ML estimates for real and hypothetical materials.

[ML-r²SCAN] Al2(SeO3)3 (P63/m): vm = 3.0 km/s
[ML-r²SCAN] Lu2Bi4B2Br2O11 (C222): phonon free energy at 200 K = 49 meV/atom
[ML-r²SCAN] La4Fe3Au (Pmm2): largest principal plasma frequency = 2.3 eV
[ML-r²SCAN] Rb2BaCeF8 (I-4m2): hole effective mass along c = 13 m_e